At the ML-r2SCAN and HSE06 level, ZnZrTa2O8 in P-1 shows an optical dielectric constant of 4.5.
According to ML-HSE06 + spin-orbit coupling, the junction between InAs and Hg0.0625Zn0.125Cd0.8125Se on InP(001) (remark: this method failed a lab check) has a CBO (Hg0.0625Zn0.125Cd0.8125Se − InAs) of 0.2 eV.